# Predictions of a model fitted to DFT for possibly hypothetical materials (not first-principles results)

Calculations on Ba2AgF8 [No. 71] with ML-r²SCAN and HSE06 yield an ε_inf of 2.75.
Calculations on fcc silver(100)/tetragonal strontium hydride chloride (001) with ML-r²SCAN+rVV10 (remark: this method failed a lab check) yield a work of separation per unit area of 0.42 J/m².
Calculations on Mg5CoO6 [No. 12] with ML-r²SCAN+U and HSE06 yield an ε(0) of 10.2.
With ML-r²SCAN+rVV10, we obtain for Ba3SiO [No. 62] (remark: without LO-TO splitting) a highest Γ-point phonon frequency of 318 1/cm.